Estimates, from a fitted model

For each compound: ML-estimated direct gap [eV]; ML-estimated enthalpy of formation ΔH_f [eV/atom]; ML-estimated thermal conductivity [W/m·K]; ML-estimated polycrystalline bulk modulus [gigapascals]
Bi2In2Mn2MgS9: 1.83, -0.79, 1.16, 57
GdFeO4: 1.64, -2.38, 4.16, 135
Mn6S10Pb: 1.25, -0.76, 1.54, 57
GaHoO3: 5.91, -3.14, 6.7, 188
AgTmSrSe3: 2.44, -1.68, 1.03, 52
HgBeNa4GeTe6: 1.21, -0.62, 0.496, 23.1
GeSe0.4S1.6: 3.20, -0.43, 3.21, 17.3
Fe4SrP12: 0.40, -0.53, 9.0, 146
In2Na2TeS3: 2.74, -0.95, 1.28, 30.7
ZnAl0.67Ga1.33O4: 5.52, -2.49, 8.7, 198
Ga1.13Fe0.87O3: 2.98, -1.99, 8.8, 208
Ba4SiN4: 1.76, -1.01, 1.18, 58
Rb4HfO4: 4.16, -2.31, 1.08, 38.6
Ti2Al3Se6: 1.32, -1.14, 2.84, 39.8
WSe1.98S0.02: 1.63, -0.64, 28.5, 51
NbSiS3: 1.43, -1.00, 3.79, 46.5